# Approximate values from a learned model for known or invented materials (not simulated directly)

ML-DFT-r2SCAN predicts that Co7Y3B2 [C2/m] has an elastic stiffness C13 of 87 GPa.
ML-DFT-r2SCAN predicts that Ca2Si5N8 [P21] has an elastic anisotropy index Aᵁ of 0.261.